Approximate values: calculated results with some random noise added.

The approximate HSE result for the interface segregation energy E_seg with respect to bulk Ge of the Ge/Si₀.₂₅Ge₀.₇₅(001) heterojunction with an interfacial Ge or Si atom replaced by As (1.59×10¹⁴ per cm²) (remark: the alloy is an ordered stand-in) is -0.02 eV.
Approximate r²SCAN interface segregation energy E_seg with respect to bulk Si for Sn in place of Ge or Si at the interface of Si0.75Ge0.25 on Si(110) (1.19×10¹⁴ per cm²) (remark: the alloy is an ordered stand-in): about -0.02 eV.
For Ga- or In-site Sc at the In₀.₅Ga₀.₅As-on-InP(001) interface (1.43×10¹⁴ per cm²), the E_seg (relative to bulk InP) expected from approximate r²SCAN is about -0.1 eV.
Question: For Te substituting for As at the AlAs/GaAs(001) heterointerface (1.56×10¹⁴ per cm²), what is the E_seg (relative to bulk AlAs) in approximate r²SCAN? Answer: about 0.0 eV.
Approximate r²SCAN | Sb in place of Ge or Si at the interface of Ge on Si0.25Ge0.75(001) (0.79×10¹⁴ per cm²) (remark: the alloy is an ordered stand-in) | E_seg (relative to bulk Si₀.₂₅Ge₀.₇₅) | about -0.07 eV
Turning to O substituting for As at the Al₀.₅Ga₀.₅As/GaAs(001) heterointerface (0.78×10¹⁴ per cm²), the approximate r²SCAN E_seg (relative to bulk Al₀.₅Ga₀.₅As) amounts to 0.1 eV.
Within approximate HSE, the interface segregation energy E_seg with respect to bulk Si for magnesium substituted for germanium or silicon at the interface of Ge grown on Si(110) (1.59×10¹⁴ per cm²) comes to -0.99 eV.
Our approximate r²SCAN estimate of the E_seg (relative to bulk Si₀.₅Ge₀.₅) for the Si₀.₅Ge₀.₅/Si(001) heterostructure with an interfacial Ge or Si atom replaced by P (1.69×10¹⁴ per cm²) (remark: the alloy is an ordered stand-in) is -0.2 eV.
The predicted E_seg (relative to bulk In₀.₅Ga₀.₅P) for substitutional Mg on the Al, Ga or In site at the In₀.₅Al₀.₅P/In₀.₅Ga₀.₅P(001) heterointerface (1.55×10¹⁴ per cm²), using approximate HSE, is 0.00 eV.
Applied to Sc in place of Al or Ga at the interface of Al0.25Ga0.75N on GaN(0001) (2.85×10¹⁴ per cm²), approximate r²SCAN gives the E_seg (relative to bulk GaN) as about 0.0 eV.
Approximate r²SCAN interface segregation energy E_seg with respect to bulk Ge for H as an interstitial at the interface of Si0.5Ge0.5 on Ge(001) (1.55×10¹⁴ per cm²) (remark: the alloy is an ordered stand-in): about -0.1 eV.
The E_seg (relative to bulk In₀.₂₅Ga₀.₇₅As) for In₀.₂₅Ga₀.₇₅As on GaAs(001) with Cu incorporated interstitially at the interface (0.78×10¹⁴ per cm²), according to approximate r²SCAN, is 0.03 eV.
The approximate r²SCAN number for the interface segregation energy E_seg with respect to bulk Si of the Cl interstitial at the interface between Ge and the Si(110) substrate (1.59×10¹⁴ per cm²) (remark: another sort of site lies lower) is -0.17 eV.
Modelling Te in place of Si at the interface of GaP on Si(001) (0.84×10¹⁴ per cm²) with approximate r²SCAN, one finds that the interface segregation energy E_seg with respect to bulk Si is -0.09 eV.
